Estimates from a network trained on simulations (not first-principles results)

ML-DFT (r2SCAN) run on triclinic nickel plutonium fluoride (NiPuF6) (P-1) finished: distance to the next conduction band of its spin = 0.1 eV